# A fitted model's guesses for known or invented materials (not first-principles results)

formula  symmetry  system  method  result
Ca2Pt3O8  R-3m, No. 166  300 K  ML-DFT (r2SCAN)  isotopically pure lattice thermal conductivity 27.8 W/(m K)
MgScB3O7  Cmme  at 300 K  ML-DFT (r2SCAN)  isotopically pure lattice thermal conductivity 14.1 W/(m K)
Sc2TiO5  Pnma, No. 62  temperature: 300  ML-DFT (r2SCAN)  mean lattice thermal conductivity with one isotope of each element at 300 K by the Boltzmann equation in r2SCAN 4.5 W/(m K)
Rb4Hg3Ca3Ge2Te12  C2/c  temperature: 300  ML-DFT (r2SCAN)  mean lattice thermal conductivity with one isotope of each element at 300 K by the Boltzmann equation in r2SCAN 0.250 W/(m K)
Ce2Mg3AsSN3  P-3m1, No. 164  300 K  ML-DFT (r2SCAN)  isotopically pure lattice thermal conductivity 8.2 W/(m K)
Si2Se3  P-31m  -  ML-r2SCAN+rVV10  mean lattice thermal conductivity with one isotope of each element at 300 K by the Boltzmann equation in r2SCAN 6.9 W/(m K)
Sr3MgZrGe3O12  R3m  -  ML-DFT (r2SCAN)  mean lattice thermal conductivity with one isotope of each element at 300 K by the Boltzmann equation in r2SCAN 3.4 W/(m K)
MnSe  F-43m, No. 216  300 K  ML-DFT (r2SCAN)  isotopically pure lattice thermal conductivity 14.1 W/(m K)
RaCu2O2  C2/c, No. 15  300 K  ML-DFT (r2SCAN)  isotopically pure lattice thermal conductivity 2.08 W/(m K)
(NH4)3CsSn4Cl12  P1, No. 1  temperature: 300  ML-r2SCAN+rVV10  mean lattice thermal conductivity with one isotope of each element at 300 K by the Boltzmann equation in r2SCAN 0.47 W/(m K)
NaGa3Ge2O8F2  C2/c  at 300 K  ML-DFT (r2SCAN)  isotopically pure lattice thermal conductivity 5.6 W/(m K)
HfO(C2O4)  Pnna, No. 52  -  ML-DFT (r2SCAN)  mean lattice thermal conductivity with one isotope of each element at 300 K by the Boltzmann equation in r2SCAN 3.4 W/(m K)
MnCuO3  P21/m, No. 11  300 K  ML-r2SCAN+U  isotopically pure lattice thermal conductivity 23.8 W/(m K)
CdCuGePtS4  P-1  temperature: 300  ML-DFT (r2SCAN)  mean lattice thermal conductivity with one isotope of each element at 300 K by the Boltzmann equation in r2SCAN 2.58 W/(m K)
InSbTe  P-3m1, No. 164  300 K  ML-DFT (r2SCAN)  isotopically pure lattice thermal conductivity 3.8 W/(m K)
LiHg4B3N6  P-1, No. 2  300 K  ML-DFT (r2SCAN)  isotopically pure lattice thermal conductivity 2.60 W/(m K)
Ga9Ir3O16  C2/m, No. 12  temperature: 300  ML-DFT (r2SCAN)  mean lattice thermal conductivity with one isotope of each element at 300 K by the Boltzmann equation in r2SCAN 12.4 W/(m K)
SrZnTeSe6  P-1, No. 2  300 K  ML-r2SCAN+U  isotopically pure lattice thermal conductivity 0.76 W/(m K)
triclinic CaSi2O5  -  300 K  ML-DFT (r2SCAN)  isotopically pure lattice thermal conductivity 7.9 W/(m K)
Cr2InSi4N9  P21/c  at 300 K  ML-DFT (r2SCAN)  isotopically pure lattice thermal conductivity 24.5 W/(m K)
YScS2Se2  P21  temperature: 300  ML-DFT (r2SCAN)  mean lattice thermal conductivity with one isotope of each element at 300 K by the Boltzmann equation in r2SCAN 1.34 W/(m K)
BaCa3Ta2N6  P1  at 300 K  ML-DFT (r2SCAN)  isotopically pure lattice thermal conductivity 2.58 W/(m K)
C4H6N11NaO2  C2/c  -  ML-r2SCAN+rVV10  mean lattice thermal conductivity with one isotope of each element at 300 K by the Boltzmann equation in r2SCAN 2.04 W/(m K)
Sr2ScAlO5  Ima2, No. 46  -  ML-DFT (r2SCAN)  mean lattice thermal conductivity with one isotope of each element at 300 K by the Boltzmann equation in r2SCAN 2.97 W/(m K)